# Predictions of a model fitted to DFT for materials that may not exist (not calculations)

Crystal; Space group; Theory; Rms Fermi velocity [×10⁵ m/s]
Mo2 Nb1 Ta1 W1; P2_1/m; ML-DFT (r2SCAN); 7.44
W2Ru3Tc3; Pm; ML-DFT (r2SCAN); 4.30
HfMnCo4; F-43m; ML-DFT (r2SCAN); 2.75
Ba1 In3 Zn1; Imma; ML-DFT (r2SCAN); 7.25
Al6 Au1 O12; R-3; ML-DFT (r2SCAN); 0.93
Ni3 W1; R-3m; ML-DFT (r2SCAN); 2.82
La3SnAs; Cmcm; ML-r²SCAN+rVV10; 2.95
Ag1 Al4 B4 La2 Pd2; Fmmm; ML-DFT (r2SCAN); 4.61
Mn5 Rh1; P4/mmm; ML-DFT (r2SCAN); 3.65
SrLa2Y4AgRh2; P4/mmm; ML-DFT (r2SCAN); 2.80
Ba1 Mg1 Si2; P4/mmm; ML-r²SCAN+rVV10; 6.52
C5PtCu6; Immm; ML-DFT (r2SCAN); 5.04
Ag7 Mg6; R-3m; ML-DFT (r2SCAN); 9.0
Cu1 Ni3 Sc2 Si4; P-4m2; ML-DFT (r2SCAN); 6.02
Ba3 Sr5; P4mm; ML-DFT (r2SCAN); 2.65
Ge3 O1 Pd4 Y2; P-4m2; ML-DFT (r2SCAN); 5.17
B4 Mn1 Mo1 V2; Pmm2; ML-DFT (r2SCAN); 3.11
MgY4Sc; C2/m; ML-DFT (r2SCAN); 2.19
Co3 Ti1 Zr2; Imma; ML-DFT (r2SCAN); 4.17
Cu14 In5 Se10; C2/m; ML-DFT (r2SCAN); 3.21
Ag2 Ga1 Nb3 Y3; P-62m; ML-DFT (r2SCAN); 2.77
BaPdPt2; P-3m1; ML-DFT (r2SCAN); 3.98
Co2 N1 Zr6; C2/m; ML-DFT (r2SCAN); 2.19
Ag1 Au1 Pd1 Zn2; Cmcm; ML-DFT (r2SCAN); 10.4
Ge1 Se3 Si3 Y8; R-3m; ML-r²SCAN+rVV10; 3.76
Co1 Ni1 Pd1; Cmcm; ML-DFT (r2SCAN); 4.70
Ge4 In1 La4 Pt2; C2/m; ML-DFT (r2SCAN); 3.59
Al1 Ir1 Mg1 Pt1; Pmmm; ML-DFT (r2SCAN); 8.7
TaNbCu2Ge4; Immm; ML-DFT (r2SCAN); 4.35
Cu2 N1 Y3; Cmmm; ML-DFT (r2SCAN); 4.16
L21 Ni2CuSb; -; ML-r²SCAN+rVV10; 7.00
Sr8Rh3Au2; C2/m; ML-DFT (r2SCAN); 3.32